At the ML model of a dielectric-dependent hybrid + SOC level, a β-Al0.75In0.25GaO3/β-Al0.5In0.25Ga1.25O3 heterostructure, coherently strained to (010)-oriented β-In0.25Ga1.75O3 (remark: this method failed a lab check) shows an electron barrier from the first layer into the second of -0.27 eV.
At the ML-r²SCAN level, Tl2KAl3Si3O12 [Cc] shows a bulk modulus of 47.7 GPa.
At the ML-r2SCAN+rVV10 level, Cs2AcAlSe4 [P3m1] shows an estimated band gap of 2.40 eV.
According to ML-HSE06 on a learned potential's paths, Sr migration by the interstitial mechanism in Sr4Au2O [I4/mmm] (charge: 2, path: the easiest) has a migration barrier of 0.37 eV.
At the ML-r2SCAN with HSE06 band edges level, a N atom occupying an O lattice site in zinc silicate [Pnma] (in the growth environment that most promotes this defect) (remark: further charges may be stable) shows a formation energy with Fermi level in mid gap of 2.35 eV.
According to ML-r²SCAN, Zr6RuSi2 [P-3m1] has an estimated band gap of 0.00 eV.
According to ML-r2SCAN+rVV10 with HSE06 band edges, Mo(110) on Si2N2O(110) (sinoite structure) has an electron barrier of 3.81 eV.
According to ML-r²SCAN, a (10-1) slab of Ca3CoC4 [C2/m] has a work function of 2.42 eV.